ML estimates (not calculations).

When Zr₂Co₃Ni in R3̄m, #166 is calculated with ML-r2SCAN, the bare intraband plasma frequency ħω_p is 3.32 eV. We ran ML-r2SCAN on Y₄Sc₈Zn₉Au₃ in P4̄m2, #115 and found that its bare intraband plasma frequency ħω_p is 2.34 eV. We ran ML-r2SCAN on AgGeGa₂ in P2₁/m, #11 and found that its bare intraband plasma frequency ħω_p is 6.18 eV. We ran ML-r2SCAN on Y2Sc4ZnN3 in R-3m and found that its bare intraband plasma frequency ħω_p is 2.49 eV. We ran ML-r2SCAN on Y₃FePt₂ in P4/mmm, #123 and found that its bare intraband plasma frequency ħω_p is 5.07 eV. We ran ML-r2SCAN+rVV10 on Ba₁₂Sb₆Te₂PN₃ in Pmmm, #47 and found that its bare intraband plasma frequency ħω_p is 1.09 eV. We ran ML-r2SCAN+rVV10 on Ta₄PTe₃ in I4/mmm, #139 and found that its bare intraband plasma frequency ħω_p is 3.38 eV. We ran ML-r2SCAN on NiRhZnSb in F-43m and found that its bare intraband plasma frequency ħω_p is 5.93 eV. We ran ML-r2SCAN on In₄ZnAl₇ in P3̄m1, #164 and found that its bare intraband plasma frequency ħω_p is 9.51 eV. We ran ML-r2SCAN on In₆Si₇SbIr₈ in Immm, #71 and found that its bare intraband plasma frequency ħω_p is 3.23 eV. When Ca₂Rh in Fm3̄m, #225 is calculated with ML-r2SCAN, the bare intraband plasma frequency ħω_p is 3.84 eV. When Ti₄PtC₂Sb in P6̄m2, #187 is calculated with ML-r2SCAN, the bare intraband plasma frequency ħω_p is 3.72 eV. When MgAg₃In₃ in R3̄, #148 is calculated with ML-r2SCAN, the bare intraband plasma frequency ħω_p is 5.39 eV. When Mg₅Sc₂Zn in I4/mcm, #140 is calculated with ML-r2SCAN, the bare intraband plasma frequency ħω_p is 3.47 eV. We ran ML-r2SCAN+U on NaPt₇O₁₂ in P2₁/m, #11 and found that its bare intraband plasma frequency ħω_p is 1.75 eV. When SrPd₂InSi in P4/nmm, #129 is calculated with ML-r2SCAN, the bare intraband plasma frequency ħω_p is 5.10 eV.